Machine-learning estimates, not calculations

1. Mo3Ge(100)/PtAl(111): ML-r2SCAN+rVV10 work of separation per unit area 4.04 J/m^2
2. P4/mmm TiAl(101) on Pm-3n V3Ge(100): ML-r2SCAN+rVV10 work of separation per unit area 3.97 J/m^2
3. SrPd2(110)/AlInN2(100) [wurtzite (11-20)]: ML-r2SCAN+rVV10 (remark: this method failed a lab check: work of separation) work of separation per unit area 2.02 J/m^2
4. YSe(100)/InP(110): ML-r2SCAN+rVV10 (remark: this method failed a lab check: work of separation) work of separation per unit area 1.07 J/m^2
5. Ce(001)/N-terminated tungsten carbide-type TaN(0001) stack: ML-r2SCAN+rVV10 (remark: this method has passed no lab check, and failed one on pairs that react) interface separation energy 5.66 J/m^2
6. Fm-3m DyH2(110) on Cmcm TiSi2(021): ML-r2SCAN+rVV10 work of separation per unit area 1.88 J/m^2
7. P63/mmc Ti2GaC(0001) on P63/mmc PtSb(10-10): ML-r2SCAN+rVV10 work of separation per unit area 3.37 J/m^2
8. P6/mmm LaZn5(11-21) on I-42m V3S(110): ML-r2SCAN+rVV10 work of separation per unit area 2.39 J/m^2
9. P63/mmc Ru(10-11) on Fm-3m Mg2Sn(111): ML-r2SCAN+rVV10 (remark: this method failed a lab check: work of separation) work of separation per unit area 2.41 J/m^2
10. NiSi(011)/SrIn2O4(001): ML-r2SCAN+rVV10 (remark: this method failed a lab check: work of separation) work of separation per unit area 2.1 J/m^2
11. NbRh3(100)/Nb2Se(001): ML-r2SCAN+rVV10 work of separation per unit area 2.56 J/m^2
12. Im-3m V(100) on P63/mmc Ti2GaC(0001): ML-r2SCAN+rVV10 work of separation per unit area 3.84 J/m^2
13. bcc W(100)/TiAlN2(110) [rock salt (100)]: ML-r2SCAN+rVV10 work of separation per unit area 3.31 J/m^2
14. P63/mmc Ti2AlC(0001) on Fm-3m NbN(100): ML-r2SCAN+rVV10 work of separation per unit area 3.74 J/m^2
15. Pt2Si(112)/BaSnO3(100): ML-r2SCAN+rVV10 (remark: this method failed a lab check: work of separation) work of separation per unit area 1.68 J/m^2
16. Fm-3m Pd(100) on Fm-3m Li2O(111): ML-r2SCAN+rVV10 (remark: this method failed a lab check: work of separation) work of separation per unit area 1.02 J/m^2